Estimates for ideal, clean interfaces

Calculations on Pnma Ni2Ge(100) on P-3m1 Ta2C(10-10) with ML-r2SCAN+rVV10 yield an interfacial work of separation of 4.52 J/m².
With ML-r2SCAN+rVV10, we obtain for rhombohedral RbTmS₂(0001)/cubic CdS(111)A an interfacial work of separation of 0.33 J/m².
Calculations on P-3m1 MgCl2(0001) on I41/amd SrCu2O2(101) with ML-r2SCAN+rVV10 yield an interfacial work of separation of 0.31 J/m².
Calculations on orthorhombic Ag₅SbS₄(010)/cubic KH(110) with ML-r2SCAN+rVV10 yield an interfacial work of separation of 0.65 J/m².